Properties predicted by machine learning (not simulated directly)

compound	method	remark	Young's modulus [GPa]
amorphous 61.1ZrO₂·19.8Nb₂O₅·19.2MgO	ML-r²SCAN+rVV10	a learned potential made the glass	116